Estimates, from a fitted model

# ML-estimated Debye temperature [K]; ML-estimated bulk modulus [GPa]
CeSn6V6: 372, 116
VFeCoNiGe4: 384, 150
Sn1.7Si0.3: 224, 53
NiAg: 291, 135
CeNiPO: 331, 118
Ta5Sn2I: 204, 103
TlSc3Sn: 296, 74
LuNi2CO2: 347, 166